Machine-learning estimates, not calculations

According to ML-HSE06, a single As atom replacing O as a nearest neighbour of a single Ca atom replacing Si in α-quartz SiO2 has a defect-pair binding energy for As_O(0) + Ca_Si(-1) → As_O–Ca_Si(-1) of 3.75 eV.
According to ML-estimated HSE06, the 1NN complex of La substituting for Hf with Ag at a site normally held by Hf in HfZrO4 in Pc (an ordered alloy) has a binding energy associated with Ag_Hf(-3) + La_Hf(-1) → Ag_Hf–La_Hf(-4) of -0.23 eV.